At the ML-DFT-r2SCAN level, the Te_Sc + Sc_Te antisite pair in Sc₃SiTe₂ (space group I4/mmm) (charge: 0) shows a formation energy of a close antisite pair of 5.68 eV.
At the ML-DFT-r2SCAN level, the Pd_Sb + Sb_Pd antisite pair in Sr₃Pd₂Sb₄ (space group C2/m) (charge: 0) shows a formation energy of a close antisite pair of 1.50 eV.
According to ML-DFT-r2SCAN, the Si_Ge + Ge_Si antisite pair in ordered Si₀.₅Ge₀.₅ (space group Pm3̄n) (charge: 0) has a formation energy of a close antisite pair of 0.00 eV.
According to ML-DFT-r2SCAN, the In_Y + Y_In antisite pair in YAcIn (space group P6̄2m) (charge: 0) has a formation energy of a close antisite pair of 1.53 eV.